Output of a DFT surrogate for real and hypothetical materials.

[ML-r2SCAN] Fe4Be2GeSi in P4/mmm: Young's modulus = 261 GPa
[ML-r2SCAN+rVV10] Tl3In3Ge2Br3Cl7 in Pm: Young's modulus = 17.7 GPa
[ML-r2SCAN+rVV10] CsSr2Cl5 in P21/m: Young's modulus = 30.3 GPa
[ML-r2SCAN] Y4Pt7Zn6 in Im-3m: Young's modulus = 135 GPa